Learned estimates of DFT results for real and hypothetical materials (not calculations)

With ML-r²SCAN+rVV10 with HSE06 band edges, we obtain for the F-43m CuCl(110)/P4mm SrTiO3(100) interface a valence offset (film less substrate) of 1.8 eV. Calculations on the P21/m HfS3(001)/Pm-3m Rb3AuO(100) interface with ML-r²SCAN+rVV10 with HSE06 band edges yield a valence offset (film less substrate) of -1.2 eV. With ML-HSE06, we obtain for the silver copper vanadium telluride AgCu2VTe4 in P-42m, #111 a predicted band gap of 1.1 eV. Calculations on Li2MgCoCu2SiSe6 in P-1, #2 with ML-HSE06 with spin-orbit coupling yield a predicted band gap of 2.0 eV.